Estimates from a network trained on simulations for real and hypothetical materials (not calculations).

With ML-r²SCAN+rVV10, we obtain for SnLa$_{8}$As$_{5}$ (C2/m) a modulus of rigidity (G) of 28.0 GPa. With ML-r²SCAN, we obtain for Ga$_{6}$NiPd$_{2}$ (P1) a bulk modulus K of 111 GPa. With ML-r²SCAN, we obtain for ZrCd7Ge3P14 (Cm) (at 300 K) a κ$_{lat}$ without phonon-isotope scattering of 3.04 W/(m·K). Calculations on Ge$_{6}$C$_{5}$O(111) surface (C2/m) with an ML model of the study of adsorption in HSE06+D4 (starting from r²SCAN's structures) yield a ΔE_H* (HSE06+D4) of -1.19 eV.